# Learned estimates of DFT results for real and hypothetical materials (not simulated directly)

Crystal, Symmetry, Theory, Smallest eigenvalue of the unscreened plasma frequency tensor [eV]
intermetallic Dy5Hg2Sn, I4/mcm, ML-r2SCAN, 1.81
intermetallic MgHf2Pt9, P4/mmm, ML-r2SCAN, 3.40
intermetallic CaAg2Au10, Fmmm, ML-r2SCAN, 5.02
intermetallic Pr2CaAu6, P6/mmm, ML-r2SCAN, 3.99
La2Ni4AuIn3, P-4m2, ML-r2SCAN, 3.05
Na2RhH2, I4/mmm, ML-r2SCAN, 1.29
Hf6VAsAu2O2, P-3m1, ML-r2SCAN, 1.87
intermetallic MgSc2Rh3Al3, Amm2, ML-r2SCAN, 3.15